Rough figures, taken from calculations and perturbed at random.

If you need the valence-band offset (ZrNI minus CdPSe3) for CdPSe3 on ZrNI (remark: this method failed a lab check: barrier for holes), approximate r2SCAN+rVV10 with HSE06 band edges gives 0.98 eV.
For reference, the approximate r2SCAN+rVV10 with HSE06 band edges valence-band offset (PtSTe minus Sb2Te3) for the Sb2Te3/PtSTe vdW heterojunction (remark: this method failed a lab check: barrier for holes) is 0.84 eV.
Applied to SnO on CdBr2 (remark: this method failed a lab check: barrier for holes), approximate r2SCAN+rVV10 with HSE06 band edges gives the valence-band offset (CdBr2 minus SnO) as -2.17 eV.
In approximate r2SCAN+rVV10 with HSE06 band edges, the valence-band offset (MoTe2 minus ZrSe2) associated with the ZrSe2/MoTe2 vdW heterojunction (remark: this method failed a lab check: barrier for holes) is 0.43 eV.
With exchange and correlation described by approximate r2SCAN+rVV10 with HSE06 band edges, the valence-band offset (PbFI minus Cu2WS4) for Cu2WS4 on PbFI (remark: this method failed a lab check: barrier for holes) is about -0.4 eV.
Result for the PbO/ZnPS3 vdW heterojunction (remark: this method failed a lab check: barrier for holes), approximate r2SCAN+rVV10 with HSE06 band edges level, valence-band offset (ZnPS3 minus PbO): -1.39 eV.
We consider GeH on MoSSe (remark: this method failed a lab check: barrier for holes), for which the approximate r2SCAN+rVV10 with HSE06 band edges valence-band offset (MoSSe minus GeH) is -0.56 eV.
Evaluating the valence-band offset (MoSi2N4 minus CdCl2) for the CdCl2/MoSi2N4 vdW heterojunction (remark: this method failed a lab check: barrier for holes) with approximate r2SCAN+rVV10 with HSE06 band edges gives about 3.21 eV.
Note that the approximate r2SCAN+rVV10 with HSE06 band edges valence-band offset (GaSe minus BN) for the BN/GaSe vdW heterojunction (remark: this method failed a lab check: barrier for holes) is about 0.0 eV.
The approximate r2SCAN+rVV10 with HSE06 band edges prediction for the valence-band offset (ZnPS3 minus MoSeTe) of the MoSeTe/ZnPS3 vdW heterojunction (remark: this method failed a lab check: barrier for holes) is -1.72 eV.
In this work, the valence-band offset (GaS minus HfNCl) for HfNCl on GaS (remark: this method failed a lab check: barrier for holes) at the approximate r2SCAN+rVV10 with HSE06 band edges level is about 0.84 eV.
This section concerns the BN/GeI2 vdW heterojunction (remark: this method failed a lab check: barrier for holes), whose valence-band offset (GeI2 minus BN) in approximate r2SCAN+rVV10 with HSE06 band edges is about 0.34 eV.
We report the approximate r2SCAN+rVV10 with HSE06 band edges valence-band offset (WTeS minus BiOCl) for BiOCl on WTeS (remark: this method failed a lab check: barrier for holes) as 1.97 eV.
